silicon boron aluminum oxynitride glass (B/(Si+B+Al) = 0.37, Al/(Si+B+Al) = 0.14, N/(N+O) = 0.81) was studied in ML-r²SCAN+rVV10 (remark: a learned potential made the glass), where its mean coordination of the cations equals 3.68.
Ge2 N3 O12 Po1 (P2/m) was studied in ML-r²SCAN, where its estimated least direct gap equals 1.30 eV.
Co1 Cs2 S2 (Pc) was studied in ML-r²SCAN+rVV10, where its Debye temperature of the mean phonon frequency equals 261 K.
Within ML-r²SCAN, Rh1 Sb1 Ti1 (F-43m) is found to have a vibrational free energy (600 K) of -135 meV/atom.